Estimates, from a fitted model

# ML-estimated bulk modulus [GPa]; ML-estimated highest optical mode frequency [cm⁻¹]; ML-estimated Debye temperature [kelvins]; ML-estimated thermal expansion coefficient [10⁻⁶/K]
SrS3Ru: 80 380 294 13
RbGd4Re3O14: 140 740 384 8
CdPO3: 90 1100 339 8
BiErO3: 90 620 287 10
AlS: 32 480 323 12
Mg3N: 61 430 502 17
K2Ca(PdO3)2: 74 630 351 17
Ca0.98Sr0.02Co1.29Ni0.58As2: 66 280 277 16